Estimates, from a fitted model

compound | ML-estimated atomic volume [Å³]
HgSi14Ge: 20
calcium scandium silver sulfide CaScAgS3: 20
RbH3C6Cl2O: 14.8
calcium cerium manganese phosphide Ca21Ce0.1Mn3.9P18: 24
Cl4CoNa2 (P4/ncc): 23
lanthanum cesium ruthenium oxide La2CsRuO6: 16.1
holmium palladium oxide Ho2Pd2O7 (Fd-3m): 11.6
Ce2SF4: 15.8